Estimated by a model fitted to DFT

Formula & Functional & Remark & Work of separation [J/m²] \\
\hline
orthorhombic La3TaO7(001) grown on cubic AlP(110) & ML-r²SCAN+rVV10 & - & 1.85 \\
P63/mmc Pt2Si3(0001) on R-3m RbErO2(10-14) & ML-r²SCAN+rVV10 & this method failed a lab check: work of separation & 1.45 \\
hexagonal Cd(10-10) grown on orthorhombic PdGe(111) & ML-r²SCAN+rVV10 & - & 1.97 \\
cubic TaIr3(111) grown on Cu3Au-type HfIr3(111) & ML-r²SCAN+rVV10 & - & 6.52 \\